| Formula | Space group | Case | Functional | Remark | Result |
|---|---|---|---|---|---|
| Mo5Si3 on ZnS(110) | - | - | ML-r²SCAN | - | interfacial energy σ 1.69 J/m2 |
| orthorhombic ScAlPoO5 | #38 | - | ML-r²SCAN | without LO-TO splitting | highest Γ-point phonon frequency 751 cm⁻¹ |
| monoclinic Ni2GaTaO6 | #14 | (010) facet | ML-r²SCAN | - | IP 6.26 eV |
| Fe76B14P10 amorphous alloy | - | - | ML-r²SCAN | a learned potential made the glass | formation energy -0.05 eV per atom |
| Zn4Pd3Pt4Au | Pmmn | - | ML-r²SCAN | - | plasma energy 5.24 eV |
| YTa2Ir | Cmcm | - | ML-r²SCAN | - | estimated band gap 0.00 eV |
| monoclinic Ba3SnP3 | #14 | neutral P monovacancy, P-rich regime | ML-r2SCAN+rVV10 | - | formation energy 2.03 eV |
| a-Te50Ga28Se22 | - | - | ML-r2SCAN+D3 | a learned potential made the glass | formation energy -0.24 eV per atom |
| tetragonal Ca2ZnN2 | #139 | - | ML-r2SCAN+rVV10 | - | compression modulus 89 GPa |
| orthorhombic Sc2OSe2 | #62 | (001) facet, from the bulk band edges | ML-r2SCAN+rVV10 | - | IP 6.11 eV |
| tetragonal AgCuHgGeTe4 | #82 | interstitial Ar | an ML model of the study of a defect (r2SCAN, against HSE06's band edges) | further charges may be stable | defect formation energy E_f (EF at midgap, most favorable chemical potentials) 2.20 eV |
| MnPd2Sn4 | Cmcm | - | ML-r2SCAN, quasi-harmonic to first order | - | r²SCAN orientation-averaged coefficient of linear thermal expansion at 300 K 15.3 ×10⁻⁶ K⁻¹ |
| ZnO(11-20) [P63mc] covered by Sr3P4(110) [Fdd2] | - | - | ML-r2SCAN+rVV10 with HSE06 band edges | - | band offset VBM(Sr3P4) − VBM(ZnO) 2.16 eV |
| amorphous Ni59Hf41 oxide | - | - | ML-r2SCAN+rVV10 | a learned potential made the glass | density ρ 7.96 g/cc |
| ErGa3/ZnS(001) | - | - | ML-r2SCAN with HSE06 band edges | this method failed a lab check; 4f levels left out | Schottky barrier to the conduction band 0.80 eV |
| monoclinic MgYFeNbO6 | #4 | - | ML-HSE06 | - | estimated band gap 2.73 eV |